Surrogate-model predictions for materials that may not exist:

Hf4Co4Si7 (I4/mmm, no. 139) / ML-r2SCAN / Debye velocity 4.2 km/s